These calculated values have been blurred a little, so none is exact

| crystal | space group | case | functional | thermodynamic charge transition level (0/-1) from the valence band [eV] |
|---|---|---|---|---|
| hexagonal La2O3 | P-3m1 | Sr replacing a La atom | approximate HSE06 | 1.04 |